# Estimates from a network trained on simulations for known or invented materials (not calculations)

With ML-r2SCAN+rVV10, we obtain for Al$_2$GaHg$_3$S$_6$Cl$_3$ [P4/n] a formation energy of -0.9 eV/atom.
Calculations on silicon-tellurium-sulfur glass (23 at.% Si, 11 at.% Te and 66 at.% S) with an ML model of a learned potential yield a density of 2.2 g/cm³.
Calculations on LiGaI$_4$(011) surface [P2$_1$/c] (from the bulk band edges) with ML-r²SCAN yield an ionization potential of 6.6 eV.
With ML-r2SCAN with HSE06 band edges, we obtain for P on Si's site in BaSr2MgSi2O8 [P-3m1] (in the growth that favours it most) (remark: further charges may be stable) a formation energy with Fermi level in mid gap of -0.2 eV.
Calculations on BaSe$_3$ (101) (P-42$_1$m) on Na$_3$P (0001) (P6$_3$/mmc), fit 2 with ML-r2SCAN+rVV10 (remark: this method failed a lab check) yield a work of separation of 0.7 J/m².
Calculations on K$_2$Pt (111) (Fm-3m) on Al$_2$S$_3$ (01-12) (R-3c) with ML-r2SCAN+rVV10 (remark: this method failed a lab check) yield a work of separation of 0.5 J/m².
With ML-HSE06, we obtain for arsenic-tellurium-selenium glass (34 at.% As, 45 at.% Te and 21 at.% Se) (remark: a learned potential made the glass) a predicted gap without tail states of 1.5 eV.
With ML-r²SCAN, we obtain for Sr$_2$VN$_3$ [Cmce] an electron effective mass of 0.8 m_e.
Calculations on double perovskite Ca$_3$WO$_6$ with ML-TASK yield a predicted band gap of 4.1 eV.
Calculations on an amorphous SiO$_2$/HfO$_2$ gate stack with 75% Ge–25% Y oxide dipole layer with ML-r²SCAN (remark: a learned potential made the glass; this method failed a lab check; the HfO2 is largely crystalline) yield a threshold shift of -0.12 V.
Calculations on a NdZn (110) (Pm-3m) contact to Ge$_2$Sb$_2$Te$_5$ (0001) (P-3m1), fit 2 with ML-r2SCAN+rVV10 with HSE06 band edges (remark: this method failed a lab check; 4f levels left out) yield an electron barrier of 0.0 eV.
With ML-r2SCAN+rVV10, we obtain for Ta-Y-O glass (cation ratio Ta:Y = 51:49) (remark: a learned potential made the glass) a formation energy of -3.5 eV/atom.
With ML-r²SCAN, we obtain for YRh$_2$Ge$_2$(103) surface [I4/mmm] a work function of 4.3 eV.
Calculations on Sc$_4$ZrV$_2$Ni$_8$ [I4$_1$/a] with ML-r²SCAN yield a shear modulus of 49 GPa.
Calculations on P-4m2 InGaSb2(001) [zincblende (100)] on P213 FeSi(100) with ML-r2SCAN+rVV10 with HSE06 band edges yield a valence offset (film less substrate) of 0.6 eV.
With ML-r²SCAN, we obtain for GdTaS$_2$ [P2$_1$/c] a formation energy of -1.7 eV/atom.
With ML-r2SCAN+rVV10, we obtain for double-layer MgI$_2$O$_8$ (remark: this method failed a lab check) a work of separation of 0.50 J/m².
With ML-r²SCAN, we obtain for LaThSbSiO$_4$ [Pbcm] (300 K) an isotopically pure lattice thermal conductivity of 3 W/(m K).
With ML-HSE06+SOC, we obtain for the Ga$_{0.75}$In$_{0.25}$As/Ga$_{0.875}$In$_{0.125}$P heterojunction, pseudomorphic on Al$_{0.3125}$Ga$_{0.6875}$As(001) (remark: this method failed a lab check) a hole barrier from the first layer into the second of 0.4 eV.
With ML-HSE06 on a learned potential's paths, we obtain for copper hopping between interstitial positions in Cu$_2$BeSiS$_4$ [Pmn2$_1$] (ion charge: 1, path: the easiest) a migration barrier of 0.2 eV.
Calculations on Ag11Zn6Si6BiS24 [P1] with ML-r2SCANh yield a formation energy of -0.6 eV/atom.
Calculations on CuNi$_4$Bi [I4/m] with ML-r²SCAN yield a bulk modulus of 141 GPa.
Calculations on a phosphorus-site vacancy (V$_\text{P}$) in Na$_3$P [P6$_3$/mmc] with ML-HSE06 (remark: further charges may be stable) yield a transition level above valence band (+1/0) of 1.3 eV.
With ML-r2SCAN+rVV10, we obtain for the TiN (001)–Nb$_2$O$_5$ (110) interface (remark: this method failed a lab check) a work of separation of 1.4 J/m².